Estimated by a model fitted to DFT

ML-estimated HSE06 predicts that Ti on Hf's site next to interstitial Na in monoclinic HfO2 has an energy lowering upon pairing, Ti_Hf(0) + Na_i(+1) → Ti_Hf–Na_i(+1) of 0.38 eV.

surrogate HSE06 predicts that Lu substituting for C paired with Zn replacing a Si atom in 4H-SiC has a reaction energy gain for Lu_C(+1) + Zn_Si(-2) → Lu_C–Zn_Si(-1) of 2.22 eV.

ML-HSE06 gives S on O's site next to interstitial H in α-Al2O3 [R-3c] an energy released by the reaction S_O(+4) + H_i(+1) → S_O–H_i(+5) of -0.99 eV.

surrogate HSE06 gives the first-neighbour pair formed by Si occupying one Ga site and a single Be atom replacing In in InGaZnO4 [P2/m] (an ordered alloy) a stabilization energy of the pair in Be_In(+1) + Si_Ga(+1) → Be_In–Si_Ga(+2) of -0.03 eV.

ML-HSE06 gives Be in place of one B atom next to substitutional Ga on the B sublattice in cubic BAs [F-43m] an equilibrium binding energy at the conduction band's bottom of -0.03 eV.

surrogate HSE06 gives In on Zr's site next to Sn on Zr's site in monoclinic ZrO2 [P21/c] a binding energy (attraction positive) for In_Zr(0) + Sn_Zr(0) → In_Zr–Sn_Zr(0) of 0.15 eV.

ML-estimated HSE06 predicts that B substituting for Ga paired with substitutional Si on the In sublattice in In0.5Ga0.5As, with In and Ga in alternate (001) planes (the real alloy is mostly random) has a binding energy when E_F lies at mid-gap of -0.13 eV.

ML-predicted HSE06 predicts that the nearest-neighbour configuration of the V_Si defect and one Sn atom in place of a host Si atom in beta-Si3N4 [P63/m] has a binding energy for Sn_Si(-2) + v_Si(-4) → Sn_Si–v_Si(-6) of -1.76 eV.

ML-estimated HSE06 predicts that the Cd_Ga-Cr_i complex in wurtzite GaN [P63mc] has a binding energy of the +1 complex of 1.49 eV.

ML-predicted DFT-HSE06 gives a defect pair of Cr at an interstitial site and vanadium at an interstitial site in cubic diamond (C) a pair binding energy for Crᵢ⁺ + vanadiumᵢ²⁺ ⇌ (Crᵢ-vanadiumᵢ)³⁺ (positive if bound) of -0.17 eV.

ML-estimated HSE06 gives the Ca_Sn-La_Sn complex in rutile SnO2 a binding energy (positive if they attract) (Ca_Sn(-2) + La_Sn(-1) → Ca_Sn–La_Sn(-3)) of -0.74 eV.

estimated HSE06 gives the Sr-on-Al substitution directly beside one C atom in an interstitial position in wurtzite AlN [P63mc] a reaction energy gain for Sr_Al(-1) + C_i(-2) → Sr_Al–C_i(-3) of -0.43 eV.

ML-HSE06 gives Re on Ga's site next to interstitial O in zinc-blende GaSb a pair binding energy for a Fermi level at mid-gap of 0.27 eV.

ML-predicted HSE06 predicts that the Lu_Si-N_i pair in silicon has a binding energy of the neutral pair of 1.46 eV.

ML-HSE06 predicts that one Y atom in place of a host In atom paired with a single Ga atom replacing In at nearest-neighbour distance in bixbyite In2O3 has a binding energy (positive if they attract) (Fermi level at the host's own trapped hole's level) of 0.15 eV.

surrogate HSE06 gives the Sb_W-V_W pair in bulk 2H-WSe2 a binding energy (positive if they attract) (Sb_W(-1) + v_W(-2) → Sb_W–v_W(-3)) of -0.35 eV.

ML-predicted HSE06 predicts that C on N's site next to Sn on Si's site in orthorhombic Si2N2O has a binding energy for C_N(0) + Sn_Si(0) → C_N–Sn_Si(0) of 0.11 eV.

estimated HSE06 predicts that a F interstitial paired with interstitial Na in α-quartz SiO2 has an equilibrium binding energy at the valence band's top of -0.63 eV.

ML-predicted HSE06 predicts that Hf replacing a B atom paired with a Mg_B substitution in bulk hexagonal BN has a binding energy of the complex formed via Hf_B(-1) + Mg_B(-1) → Hf_B–Mg_B(-2) of 0.38 eV.

surrogate HSE06 predicts that an extra, interstitial Li atom beside a Hf vacancy in Hf0.5Zr0.5O2 in hafnia's polar orthorhombic form, with Hf and Zr in alternate (001) planes has a neutral complex dissociation energy of 5.67 eV.

estimated HSE06 gives the first-neighbour pair formed by the Sc_Mg substitutional defect and an interstitial C atom in MgO [Fm-3m] a binding energy (positive if they attract) (Sc_Mg(+1) + C_i(+2) → Sc_Mg–C_i(+3)) of -0.85 eV.

ML-HSE06 gives Mg at a site normally held by Ge and Sb at a site normally held by Ge side by side in tetragonal GeO2 a stabilization energy of the pair in Mg_Ge(0) + Sb_Ge(+1) → Mg_Ge–Sb_Ge(+1) of 0.3 eV.

surrogate HSE06 gives interstitial Mn adjacent to the Li-on-Zn substitution in zinc-blende ZnS [F-43m] a neutral complex dissociation energy of 3.47 eV.

estimated HSE06 predicts that Te on Ge's site next to vanadium (V, which isn't a vacancy) on Ge's site in diamond-cubic Ge [Fd-3m] has a pairing energy for EF at the VBM (energy cost of separating the pair) of 0.38 eV.

surrogate HSE06 gives Ge on the Ga sublattice adjacent to a single Si atom replacing O in β-Ga2O3 a charge-conserving binding energy for Ge_Ga(+1) + Si_O(+4) → Ge_Ga–Si_O(+5) of -1.01 eV.

ML-HSE06 gives substitutional Sn on the Ga sublattice beside Mn on the Ga site in zinc-blende GaAs [F-43m] a binding energy (positive if they attract) (between neutral defects) of 1.32 eV.

ML-predicted HSE06 gives interstitial Co beside Li in place of one Zn atom in wurtzite ZnO a E_B (neutral) of 3.31 eV.

surrogate HSE06 predicts that the La_Hf-H_i pair in hafnon (HfSiO4) has a binding energy for all-neutral constituents of 6.1 eV.